Estimates, from a fitted model

Columns: ML-estimated band-gap energy [eV]; ML-estimated Debye temperature θ_D [K]; ML-estimated bulk modulus [GPa]
Rb2AgBi0.83Sb0.17Br6 is 2.09, 139, 23.2
Cs0.92Rb0.08CaBr3 is 6.57, 149, 16.6
SnZr7O16 is 5.25, 552, 189
HgSnGa2Li2Se7 is 1.93, 204, 32.3
CdGa1.9Fe0.1O4 is 3.34, 438, 182
Ga0.1In0.9P is 1.48, 312, 70
SnGeSe3 is 1.55, 179, 21.0
NdTlCH2P2O7 is 4.48, 296, 47.3
Sr3K3AlP4 is 1.70, 254, 33.7
InSbOsO6 is 1.39, 447, 189
SnRbAsSe4 is 1.64, 150, 15.7
ZnCr2H4O9 is 2.45, 379, 41.9
Ba3O4 is 3.10, 260, 69
Ho2HfS4.5Se0.5 is 1.65, 283, 84
Cs1.8Rb0.2MgSn3Te8 is 1.08, 128, 14.5
RePOBr7.76I0.24 is 1.63, 113, 9.2
Zn0.95Mg0.05Se is 2.74, 273, 63
MoS8P2 is 1.90, 216, 13.2
K1.94Rb0.06MnV2O7 is 1.94, 309, 38.1
FeSb2O6 is 1.27, 513, 178
Cu2Rb2Br6 is 1.73, 136, 15.2
RbLi2ErO3 is 5.32, 378, 71
Tl2ZnGeS4 is 2.38, 185, 30.4
KBiTe2 is 0.58, 166, 28.4
H5As2.94P0.06O10 is 5.10, 382, 39.9
Zn0.8Cd2.2P2 is 0.87, 240, 65
Rb1.99Zn0.9991Co0.0309Sn0.99O4 is 2.94, 283, 63
CuTl4I6 is 2.22, 99.5, 15.3
CuIn0.8Al0.2Se2 (I-42d) is 1.21, 229, 58
RbAlS2 is 4.57, 218, 24.6
In1.94Sb0.06ZrI6 is 1.69, 116, 14.2
SnBe2S4 is 2.59, 367, 57